Rough figures, taken from calculations and perturbed at random

compound  system  theory  remark  result
m-ZrO2  one Hf atom in place of a host Zr atom next to C occupying one O site  approximate HSE06  C_O–Hf_Zr(+6) may not be converged; C_O(+6) may not be converged  complex binding energy for total charge +6 0.11 eV
ferroelectric orthorhombic HfO2  complex of nitrogen on the oxygen site and yttrium on the hafnium site  approximate HSE06  -  complex binding energy, N_O(-1) + Y_Hf(-1) → N_O–Y_Hf(-2) -0.34 eV